Predictions of a model fitted to DFT for real and hypothetical materials:

K2SrF4 in Pnma was studied in ML-r2SCAN meta-GGA, where its static permittivity equals 7.1.